Estimated by a model fitted to DFT

According to estimated r2SCAN+rVV10, HoHg (100)/Pd20Te7 (11-20) has a work of separation of 3.45 J/m². According to estimated r2SCAN+rVV10, TbAs (100)/Nb (110) has a work of separation of 2.5 J/m². According to estimated r2SCAN+rVV10, Ni (111)/MgB4 (001) (remark: this method failed a lab check: work of separation) has a work of separation of 3.64 J/m². At the estimated r2SCAN+rVV10 level, P63mc MoN(10-10) on Cmcm ScGe2(021) shows a work of separation of 2.36 J/m². According to estimated r2SCAN+rVV10, Zr5Al3C (10-10)/CdAs2O6 (10-10) (remark: this method failed a lab check: work of separation) has a work of separation of 4.44 J/m². According to estimated r2SCAN+rVV10, P63/mmc Nd(0001) on P63mc AlN(11-20) (remark: this method failed a lab check: work of separation) has a work of separation of 1.92 J/m². At the estimated r2SCAN+rVV10 level, Ti3AlN (100)/MgTa2O6 (100) (remark: this method failed a lab check: work of separation) shows a work of separation of 1.53 J/m². According to estimated r2SCAN+rVV10, In (001)/TiAlN2 (110) [rock salt (100)] has a work of separation of 0.85 J/m². According to estimated r2SCAN+rVV10, CoAl (100)/Cs2O (0001) (remark: this method failed a lab check: work of separation) has a work of separation of 0.52 J/m². According to estimated r2SCAN+rVV10, BaNb4O6 (100)/ScSi (111) has a work of separation of 2.49 J/m². According to estimated r2SCAN+rVV10, CoAl (110)/Zn3P2 (100) (remark: this method failed a lab check: work of separation) has a work of separation of 2.42 J/m². At the estimated r2SCAN+rVV10 level, Ir(001) on Re-ended ReB2(0001) (rhenium diboride structure) (remark: this method has passed no lab check, and failed one on pairs that react) shows a work of separation of 6.18 J/m². According to estimated r2SCAN+rVV10, I4/mmm Pa(110) on Pm-3m Cu3Au(111) has a work of separation of 3.31 J/m². According to estimated r2SCAN+rVV10, P63/mmc Cd(0001) on P63/mmc Tm(0001) has a work of separation of 2.07 J/m². At the estimated r2SCAN+rVV10 level, InTe (111)/Zr2Se (010) shows a work of separation of 2.07 J/m². According to estimated r2SCAN+rVV10, Co2FeAl (100)/UO3 (100) (remark: this method failed a lab check: work of separation) has a work of separation of 2.25 J/m². According to estimated r2SCAN+rVV10, HfTe3 (001)/TaTe4 (100) has a work of separation of 0.26 J/m². According to estimated r2SCAN+rVV10, WSi2 (101)/rhombohedral Al2O3 (0001) (remark: this method failed a lab check: work of separation) has a work of separation of 1.46 J/m². At the estimated r2SCAN+rVV10 level, Pt3Ge (101)/BeO (0001)A (remark: this method failed a lab check: work of separation) shows a work of separation of 1.32 J/m². At the estimated r2SCAN+rVV10 level, IrO2 (100)/Cu2HgSiTe4 (001) (remark: this method failed a lab check: work of separation) shows a work of separation of 1.39 J/m². At the estimated r2SCAN+rVV10 level, P63/mmc Ti2AlC(0001) on I-42m Cu2ZnGeS4(103) (remark: this method failed a lab check: work of separation) shows a work of separation of 3.63 J/m². At the estimated r2SCAN+rVV10 level, Si-terminated W5Si3-type W5Si3 (110) with a K (110) overlayer (remark: this method has passed no lab check, and failed one on pairs that react) shows a work of separation of 1.04 J/m². According to estimated r2SCAN+rVV10, V (110)/Fe2O3 (10-11) (remark: this method failed a lab check: work of separation) has a work of separation of 4.07 J/m². At the estimated r2SCAN+rVV10 level, Nb3Ge (111)/Hf (0001) shows a work of separation of 3.73 J/m².